{"compound": "(101)-oriented BaPt2S3 surface", "space_group": "#92", "system": "from the bulk band edges", "method": "ML-HSE06", "ionization energy [eV]": 4.72}
{"compound": "(0001)-oriented Sr2SF2 surface", "space_group": "#164", "system": "from the bulk band edges", "method": "ML-r2SCAN+rVV10", "ionization energy [eV]": 5.13}
{"compound": "(100)-oriented Yb2Lu2Ta6O21 surface", "space_group": "#230", "system": "from the bulk band edges", "method": "ML-HSE06", "ionization energy [eV]": 8.14}
{"compound": "(011)-oriented MgS surface", "space_group": "#62", "system": "from the bulk band edges", "method": "ML-r2SCAN+rVV10", "ionization energy [eV]": 6.30}
{"compound": "(0001)-oriented Ba6SnV4O18 surface", "space_group": "#166", "system": "from the bulk band edges", "method": "ML-HSE06", "ionization energy [eV]": 5.96}
{"compound": "Mg14CdZnO16", "space_group": "Pmmm", "system": "(111) surface, from the bulk band edges", "method": "ML-HSE06", "ionization energy [eV]": 5.04}
{"compound": "(11-20)-oriented Nb2TlIO6 surface", "space_group": "#156", "system": "from the bulk band edges", "method": "ML-HSE06", "ionization energy [eV]": 6.60}
{"compound": "(001)-oriented N2S3Cl2 surface", "space_group": "#4", "system": "from the bulk band edges", "method": "ML-HSE06", "ionization energy [eV]": 6.76}
{"compound": "(10-1)-oriented Sr3Fe3N5 surface", "space_group": "#2", "system": "from the bulk band edges", "method": "ML-r2SCAN", "ionization energy [eV]": 2.17}
{"compound": "Lu2S3", "space_group": "I41md", "system": "(110) surface, from the bulk band edges", "method": "ML-HSE06", "ionization energy [eV]": 6.21}
{"compound": "(102)-oriented Hf3ZrO8 surface", "space_group": "#2", "system": "from the bulk band edges", "method": "ML-r2SCAN", "ionization energy [eV]": 6.34}
{"compound": "Ba5Te6Se4O25", "space_group": "P21", "system": "(100) surface, from the bulk band edges", "method": "ML-r2SCAN", "ionization energy [eV]": 5.94}
{"compound": "(110)-oriented SrNb2O6 surface", "space_group": "#55", "system": "from the bulk band edges", "method": "ML-r2SCAN", "ionization energy [eV]": 5.67}
{"compound": "(010)-oriented RbNb3S8 surface", "space_group": "#63", "system": "from the bulk band edges", "method": "ML-HSE06", "ionization energy [eV]": 4.48}
{"compound": "(100)-oriented Rb3TeO4F surface", "space_group": "#215", "system": "from the bulk band edges", "method": "ML-HSE06", "ionization energy [eV]": 6.08}
{"compound": "(100)-oriented BaZnN2O7 surface", "space_group": "#2", "system": "from the bulk band edges", "method": "ML-HSE06", "ionization energy [eV]": 8.11}